Machine-learning estimates, not calculations

{"formula": "P4/mbm RbAlF4(111) covered by C2/m As2Te3(201)", "xc": "ML-estimated r2SCAN+rVV10", "work of separation [J/m²]": 0.23}
{"formula": "Cmcm LaRh(010) covered by I4/mcm Ta2B(001)", "xc": "ML-estimated r2SCAN+rVV10", "work of separation [J/m²]": 2.94}
{"formula": "Pnma TiB(101) on P6/mmm AlB2(10-12)", "xc": "ML-estimated r2SCAN+rVV10", "work of separation [J/m²]": 3.97}
{"formula": "P-43m Cu3TaS4(110) covered by Pm-3m TaIr3(110)", "xc": "ML-estimated r2SCAN+rVV10", "remark": "this method failed a lab check: work of separation", "work of separation [J/m²]": 2.35}
{"formula": "P6_3/mmc Lu(0001) covered by P6/mmm HfB2(10-11)", "xc": "ML-estimated r2SCAN+rVV10", "work of separation [J/m²]": 3.39}
{"formula": "P63/mmc Ti(0001) on Fm-3m TaC(100)", "xc": "ML-estimated r2SCAN+rVV10", "work of separation [J/m²]": 3.78}
{"formula": "I4/m Hf5Te4(110) covered by R32 Ni3Se2(10-11)", "xc": "ML-estimated r2SCAN+rVV10", "work of separation [J/m²]": 1.04}
{"formula": "P6_3/mmc Zr(0001) covered by P4/mcc NbTe4(100)", "xc": "ML-estimated r2SCAN+rVV10", "work of separation [J/m²]": 2.28}
{"formula": "I4/mcm Ta2Ni(110) covered by Pm-3m YPd3(110)", "xc": "ML-estimated r2SCAN+rVV10", "work of separation [J/m²]": 4.72}
{"formula": "P6_3mc MoN(11-20) covered by Fm-3m DyH2(110)", "xc": "ML-estimated r2SCAN+rVV10", "work of separation [J/m²]": 2.88}
{"formula": "R-3c PrAlO3(11-20) covered by Fm-3m Ir(110)", "xc": "ML-estimated r2SCAN+rVV10", "remark": "this method failed a lab check: work of separation", "work of separation [J/m²]": 2.27}
{"formula": "Pm-3m CoAl(111) covered by Cmcm NiB(111)", "xc": "ML-estimated r2SCAN+rVV10", "work of separation [J/m²]": 4.23}